Task: estimate the ML-r2SCAN result for Al2 Cu2 Hf6 Pd3 (space group No. 31).
Answer: energy of formation including the spin-orbit interaction -0.48 eV/atom

Task: estimate the ML-r2SCAN result for gallium beta-alumina (GaAl11O17).
Answer: energy of formation including the spin-orbit interaction -3.17 eV/atom